Tl2UCl5F in Cm, monoclinic was studied in ML-r2SCAN+U, where its net spin moment equals 0.203 μB/atom. Ba2NiH2Se2 in I4/mmm, tetragonal was studied in ML-HSE06, where its net spin moment equals 0.000 μB/atom. Within ML-r2SCAN+rVV10, K2ZrSnCl8 in Fm-3m, cubic is found to have a net spin moment of 0.000 μB/atom. KZn3Li4Al8Te16 in I-4, tetragonal was studied in ML-HSEsol, where its net spin moment equals 0.000 μB/atom. Within ML-r²SCAN, HfTi2Ge in I41/amd is found to have a net spin moment of 0.000 μB/atom. Within ML-HSE06, CsRbNb2O6 in P63 is found to have a net spin moment of 0.000 μB/atom. Within ML-r2SCAN+rVV10, K3AsSe4 in Pnma, orthorhombic is found to have a net spin moment of 0.000 μB/atom. Nb3SnB2 in Cm, monoclinic was studied in ML-r²SCAN, where its net spin moment equals 0.000 μB/atom.